These calculated values have been blurred a little, so none is exact

wurtzite BeO (P63mc), complex of the O vacancy and a vacant O site
functional: approximate HSE06
remark: v_O–v_O(-4) may not be converged
energy released by the reaction v_O(-2) + v_O(-2) → v_O–v_O(-4): 0.12 eV

hexagonal La2O3, Sr on La's site next to Y on La's site
functional: approximate HSE06
remark: a level of Y_La(-1) may be missing
Fermi-level-dependent binding energy at the conduction band's bottom: -0.04 eV

HfO2 (P21/c), interstitially diffusing Pd [+2], monoclinic
functional: approximate r2SCAN
diffusion barrier (within the (1 0 0) plane): 3.44 eV

β-Ga2O3, S occupying one O site with Al at a site normally held by Ga as its nearest neighbour
functional: approximate HSE06
remark: Al_Ga–S_O(+6) can rearrange into a lower defect; Al_Ga–S_O(+6) may not be converged; the host may rearrange around Al_Ga–S_O(+6); S_O(+4) may not be converged; the host may rearrange around S_O(+4)
reaction energy gain for Al_Ga(0) + S_O(+4) + 2 h⁺ → Al_Ga–S_O(+6): 0.32 eV

β-Si3N4 (P63/m), one C atom in place of a host Si atom paired with a vacant Si site at nearest-neighbour distance
functional: approximate HSE06
remark: C_Si–v_Si(+1) can rearrange into a lower defect; the host may rearrange around C_Si–v_Si(+1); C_Si–v_Si can rearrange into a lower defect; v_Si can rearrange into a lower defect
association energy for C_Si(+1) + v_Si(0) → C_Si–v_Si(+1): 2.54 eV

crystalline InGaZnO4, with Ga and Zn ordered in rows, vacancy of O next to a vacancy of O
functional: approximate HSE06
binding energy (positive if they attract) (v_O(0) + v_O(+2) → v_O–v_O(+2)): 0.67 eV

α-quartz SiO2 (P3221), boron on the silicon site next to phosphorus on the silicon site
functional: approximate HSE06
remark: the host may rearrange around B_Si–P_Si(-2)
depth of the 0/-2 level below the CBM: 1.11 eV

wurtzite GaN, Be at a site normally held by Ga in the first coordination shell of Li at an interstitial site
functional: approximate HSE06
neutral-state association energy: 3.27 eV